Estimates, from a fitted model

Columns: ML-estimated lattice constant [ångströms]; ML-estimated room-temperature thermal conductivity [W/(m K)]; ML-estimated mean atomic volume [Å³ per atom]; ML-estimated incompressibility [gigapascals]
Li₇NbAs₄ [Pa-3], 7.62, 2.78, 18.01, 34
BaMo₆I₈ [R-3], 12.16, 0.92, 30.0, 27
EuAgF4 [Fm-3m], 6.35, 1.70, 14.47, 75
Ca₀.₁₅Be₂.₈₅N₂ [Ia-3], 9.23, 14.1, 7.38, 200
PCoH₄O₄Cl [P6₃], 7.69, 2.13, 11.25, 33
Rb2PtCl4 [P4/mmm], 7.26, 0.93, 32.0, 13
LaPd2Al2 [I4/mmm], 4.383, 18.4, 19.48, 100
Zr₂W [P6₃/mmc], 3.968, 18.6, 20.5, 130
Mn3ZnN0.912O0.048 [Pm-3m], 3.980, 5.8, 11.94, 140
KLu₀.₅Dy₀.₅O₂ [Fm-3m], 3.628, 3.61, 15.78, 90
Fe₃As₂S₂ [R-3m], 6.283, 3.50, 14.40, 100
Ni₂Mn₁.₇In₀.₃ [P4/mmm], 3.164, 38.5, 12.95, 120
Nb₂Cu₂O₇ [Fd-3m], 8.42, 2.68, 11.95, 120
Pr2Si2.5Al0.5O3.02N3.98 [P-421m], 7.97, 3.55, 12.99, 150
EuZn0.92Fe0.08SbF [P4/nmm], 4.318, 1.55, 21.4, 50
LuAl2Si5 [I4/mmm], 4.329, 25.0, 17.52, 90
Cs2Na2SeO5 [P42/mnm], 7.78, 0.95, 17.93, 38
Mn₁.₅Fe₁.₅O₁.₀₉₈ [P6₃22], 5.071, 8.0, 11.33, 130
Nd₂Pd₁.₀₂Mg₁.₉₈ [P4/mbm], 9.22, 10.2, 25.6, 50
Nb₀.₉₃V₀.₀₇C [Fm-3m], 4.744, 39.3, 11.03, 300
Tl₃IrBr₆O₁₂ [Fm-3m], 10.58, 1.14, 20.1, 24
Sr2Cu12As7 [P-6], 10.16, 11.9, 16.29, 80
YbSi2Ni2 [I4/mmm], 3.925, 27.2, 14.79, 140
Ho₂In₄CoGe₂ [I4/mmm], 4.469, 17.8, 21.3, 80